Approximate values: calculated results with some random noise added.

Note on a β-Al0.5Ga1.5O3/β-Al1.5Ga0.5O3 heterostructure, strained to β-Al1.25Ga0.75O3 (001) (remark: this method failed a lab check: barrier for holes): valence band lineup (first layer measured from the second layer) with approximate dielectric-dependent hybrid with spin–orbit coupling is about 0.39 eV.
Result for an In0.6875Ga0.3125As/GaAs0.5Sb0.5 heterostructure, strained to InAs0.25P0.75 (001), approximate HSE06 with spin–orbit coupling level, valence band lineup (first layer measured from the second layer): about -0.4 eV.
The valence band lineup (first layer measured from the second layer) obtained with approximate dielectric-dependent hybrid with spin–orbit coupling for LaAlO3/YGaO3 on LaAlO3(001) is about 0.28 eV.
The approximate dielectric-dependent hybrid with spin–orbit coupling functional places the valence band lineup (first layer measured from the second layer) for NaTaO3/K0.5Ag0.5NbO3 on K0.5Ag0.5NbO3(001) at -0.46 eV.
The short answer is that the approximate HSE06 with spin–orbit coupling valence band lineup (first layer measured from the second layer) for an InP/In0.625Al0.375P heterostructure, strained to InP (001) is about 0.1 eV.
In the case of a β-Al1.25Ga0.75O3/β-AlGaO3 heterostructure, strained to β-AlGaO3 (−201) (remark: this method failed a lab check: barrier for holes), the valence band lineup (first layer measured from the second layer) from approximate dielectric-dependent hybrid with spin–orbit coupling is -0.19 eV.
The valence band lineup (first layer measured from the second layer) obtained with approximate HSE06 with spin–orbit coupling for an Al0.75Ga0.25As0.625Sb0.375/In0.25Ga0.75As heterostructure, strained to InP (001) is -0.05 eV.
Density functional theory with approximate HSE06 with spin–orbit coupling puts the valence band lineup (first layer measured from the second layer) for an In0.1875Al0.8125As/In0.25Al0.75As0.3125P0.6875 heterostructure, strained to GaAs (001) at about 0.40 eV.
Next is a MgSe/Cd0.6875Mg0.3125S heterostructure, strained to InP (001), where approximate HSE06 with spin–orbit coupling puts the valence band lineup (first layer measured from the second layer) at about 0.08 eV.
With exchange and correlation described by approximate HSE06 with spin–orbit coupling, the valence band lineup (first layer measured from the second layer) for an In0.6875Al0.3125As0.875P0.125/In0.9375Al0.0625As0.25P0.75 heterostructure, strained to GaSb (001) is 0.0 eV.
Turning to an Al0.375Ga0.625N/GaN heterostructure, strained to GaN (0001) (remark: this method failed a lab check: barrier for holes), the approximate HSE06 with spin–orbit coupling valence band lineup (first layer measured from the second layer) amounts to about -0.13 eV.
Turning to a Ge0.875Sn0.125/Si0.15625Ge0.84375 heterostructure, strained to Ge (001), the approximate HSE06 with spin–orbit coupling valence band lineup (first layer measured from the second layer) amounts to about 0.44 eV.
The valence band lineup (first layer measured from the second layer) that approximate HSE06 with spin–orbit coupling assigns to Si0.90625Sn0.09375/Si0.59375Ge0.375Sn0.03125 on Ge(001) is -0.09 eV.
The approximate HSE06 with spin–orbit coupling result for the valence band lineup (first layer measured from the second layer) of an In0.5Ga0.5As/InAs0.5P0.5 heterostructure, strained to InP (001) is about 0.20 eV.
Density functional theory with approximate HSE06 with spin–orbit coupling puts the valence band lineup (first layer measured from the second layer) for AlP/GaP on GaAs0.1875P0.8125(001) at -0.5 eV.
The valence band lineup (first layer measured from the second layer) obtained with approximate HSE06 with spin–orbit coupling for In0.1875Ga0.8125As0.9375P0.0625/Al0.6875Ga0.3125As0.6875P0.3125 on GaAs(001) is 0.48 eV.
